Output of a DFT surrogate for known or invented materials

ML-r²SCAN run on GdHgCs₂Cl₆ (space group Cc, no. 9), (101) surface finished: ionization potential (IP) = 5.7 eV
ML-r2SCAN+rVV10 run on BeKAs (space group P6₃/mmc, no. 194), (0001) surface finished: ionization potential (IP) = 1.3 eV
ML-r²SCAN run on RhAlBeSe₄ (space group Imma, no. 74), (110) surface finished: ionization potential (IP) = 5.6 eV
ML-r2SCAN+rVV10 run on GaZnNaSe₃ (space group Cm, no. 8), (010) surface finished: ionization potential (IP) = 5.7 eV
ML-r²SCAN run on Li7GaNb2O10 (space group P-1), (101) surface finished: ionization potential (IP) = 6.0 eV
ML-r²SCAN run on Tl2HfGe3O9 (space group P63/m), (0001) surface finished: ionization potential (IP) = 5.8 eV
ML-r²SCAN run on Pt₂Sc₂SiTe (space group I4̄2d, no. 122), (110) surface finished: ionization potential (IP) = 3.9 eV
ML-r2SCAN+rVV10 run on MgF₂ (magnesium difluoride) (space group I4₁/acd, no. 142), (101) surface finished: ionization potential (IP) = 9.1 eV
ML-r2SCAN+rVV10 run on CdZn₂BeSe₄ (space group I4̄2m, no. 121), (001) surface finished: ionization potential (IP) = 5.8 eV
ML-r2SCAN+rVV10 run on MgCuAgSiTe₄ (space group I4̄, no. 82), (100) surface finished: ionization potential (IP) = 5.1 eV
ML-r²SCAN run on LiY₃O₆ (space group P1̄, no. 2), (11̄0) surface finished: ionization potential (IP) = 5.4 eV
ML-r2SCAN+U+rVV10 run on K2CeMnO4 (space group P2/m), (010) surface finished: ionization potential (IP) = 2.9 eV
ML-r2SCAN+U+rVV10 run on RbCoO2 (space group R-3m), (10-14) surface finished: ionization potential (IP) = 3.0 eV
ML-r2SCAN+rVV10 run on LaPS (space group Pnma, no. 62), (001) surface finished: ionization potential (IP) = 5.3 eV
ML-r2SCAN+U run on Cr₁₀Ni₃O₁₈ (space group P2₁/c, no. 14), (010) surface finished: ionization potential (IP) = 5.0 eV
ML-r2SCAN+rVV10 run on NaGeTaO5 (space group C2/c), (010) surface finished: ionization potential (IP) = 6.8 eV
ML-PBEsol run on GeS (germanium(II) sulfide) (space group Fm3̄m, no. 225), (100) surface finished: ionization potential (IP) = 4.3 eV
ML-r²SCAN run on Sn₃W₂O₁₂ (space group P321, no. 150), (0001) surface finished: ionization potential (IP) = 8.8 eV
ML-r2SCAN+rVV10 run on Cd₂BaAs₂ (space group P3̄m1, no. 164), (101̄1) surface finished: ionization potential (IP) = 3.8 eV
ML-r²SCAN run on CuRb₃Te₂ (space group R3̄c, no. 167), (011̄2) surface finished: ionization potential (IP) = 3.2 eV
ML-r²SCAN run on WBa₂O₅ (space group C2, no. 5), (001) surface finished: ionization potential (IP) = 4.0 eV
ML-r2SCAN+rVV10 run on SrI2 (space group P-3m1), (0001) surface finished: ionization potential (IP) = 7.1 eV
ML-r2SCAN+rVV10 run on Ga₂BeGeAs₄ (space group I4̄2m, no. 121), (110) surface finished: ionization potential (IP) = 5.3 eV
ML-r²SCAN run on CuGaTe2 (space group I-42d), (110) surface finished: ionization potential (IP) = 4.9 eV